Rough figures, taken from calculations and perturbed at random.

If approximate DFT-r2SCAN is used for V_{Zn}-mediated Si_{Zn} diffusion in zinc-blende ZnS (net charge 0), the resulting highest transition-state energy among solute hops is about 2.01 eV.
Q: What is the approximate r2SCAN (Ansatz, unrelaxed, k points: 4) dopant segregation energy referenced to the bulk for B_Si in the film at the a-Ti0.50Si0.50/Si interface (sample 3, site 2, neighbors: 4 Ti, 4 Si)? A: -0.7 eV.
For the metastable trap depth Ec − Et (2+/1+) of F on O's site next to F on O's site in α-quartz GeO2 (P3121), approximate DFT-HSE06 yields 1.1 eV.
The approximate DFT-HSE06 prediction for the migration energy barrier Em parallel to the (0 0 1) plane of Sb migration by the interstitial mechanism in SiC (P63mc, 4H, charge +3) is 3.91 eV.
Within approximate DFT-HSE06, the migration barrier along [1 0 -1] for Zn migration by the interstitial mechanism in C (Fd-3m, diamond-cubic, charge 0) (remark: At the lowest form the closed shell isn't the lowest electronic state; In r2SCAN, at the lowest form, the triplet lies only -0.04 eV from the closed shell before it relaxes, and no path was calculated in it) comes to about 1.96 eV.
With exchange and correlation described by approximate DFT-r2SCAN, the Em (3D) for V_{B}-mediated Mg_{B} diffusion in zinc-blende boron nitride (net charge -4) (remark: The guest and the vacancy have formal charges of one sign, so they may repel, and be kept together only by the definition) is 3.03 eV.
For a system consisting of V_{Au}-mediated Nb_{Au} diffusion in gold (Au), the approximate DFT-r2SCAN monovacancy formation energy is about 0.5 eV.
Note on 1L-PtSTe/1L-ZrSeS (remark: unreliable, as it has next to no gap; this method failed a lab check: barrier for holes): valence band discontinuity ΔEv (positive if higher in ZrSeS) with approximate r2SCAN+rVV10 with HSE06 band edges is -1.2 eV.
